Approximate values from a learned model for known or invented materials (not simulated directly):

We ran ML-HSE06 on Sn_Bi in BaBiSbO6 (space group P-31c) (remark: further charges may be stable) and found that its trap level E_t − E_v (0/-1) is 1.3 eV. When amorphous Ge13Sb4Se83 is calculated with ML-r²SCAN with HSE06's shift (remark: a learned potential made the glass; this method failed a lab check), the predicted optical band gap E_g from the Tauc plot is 1.6 eV.